Properties predicted by machine learning for materials that may not exist

Sn2CrGeSe6 in P4/mmm; ML-r2SCAN; spin polarization P at the Fermi energy 18 %
Au6Mg8Y in R-3; ML-r2SCAN; E_coh with spin-orbit coupling 3.23 eV atom⁻¹